# ML estimates for real and hypothetical materials (not calculations)

formula	symmetry	functional	remark	result
Mn2Ir	I4/mmm	ML-r²SCAN+rVV10	-	shear modulus μ 104 GPa
Pmmn Ag₃Sn (100) grown on I4/mcm Ta₂Ni (110)	-	ML-r²SCAN+rVV10	this method failed a lab check	work of separation 3.42 J/m²